# Estimates from a network trained on simulations (not simulated directly)

When Zn vacancy migration in ZnGeP2 [I-42d, No. 122] (ion charge: 2, path: the easiest) is calculated with ML-HSE06 on a learned potential's paths, the migration energy is 1.51 eV. We ran ML-HSE06 on a learned potential's paths on O_i diffusion in CsHgTeO3 [R-3m, No. 166] (ion charge: -2, path: the easiest) and found that its migration energy is 0.74 eV. We ran ML-HSE06 on a learned potential's paths on Sr migration by the interstitial mechanism in SrCaLu2O5 [Pbam] (charge: 2, path: the easiest) and found that its migration energy is 0.78 eV. We ran ML-r2SCAN on a learned potential's paths on O migration by the vacancy mechanism in Ga4Zr3O12 [P-1] (charge: -2, path: the easiest) and found that its migration energy is 0.85 eV. We ran ML-r2SCAN on a learned potential's paths on Mn vacancy migration in CrMn2Co [P4/mmm, No. 123] (path: the easiest) and found that its migration energy is 1.19 eV. When Dy migration by the vacancy mechanism in Dy6SeO12 [R-3] (charge: 3, path: the easiest) is calculated with ML-r2SCAN on a learned potential's paths, the migration energy is 2.66 eV. We ran ML-r2SCAN+rVV10 on a learned potential's paths on Cd migration by the interstitial mechanism in CdTe [P63mc] (charge: 2, path: the easiest) and found that its migration energy is 0.38 eV. We ran ML-HSE06 on a learned potential's paths on F_i diffusion in Na3Li9Te4F4 [Pm-3m, No. 221] (ion charge: -1, path: the easiest) and found that its migration energy is 0.30 eV. We ran ML-r2SCAN on a learned potential's paths on Ca vacancy migration in CaCo3 [C2/m, No. 12] (path: the easiest) and found that its migration energy is 0.50 eV. When O migration by the interstitial mechanism in Ca2BiAlO6 [P21/c] (path: the easiest) is calculated with ML-r2SCAN on a learned potential's paths, the migration energy is 1.09 eV. When Cd vacancy migration in CdSr3Ti4O12 [P4/mmm, No. 123] (ion charge: 2, path: the easiest) is calculated with ML-HSE06 on a learned potential's paths, the migration energy is 3.01 eV.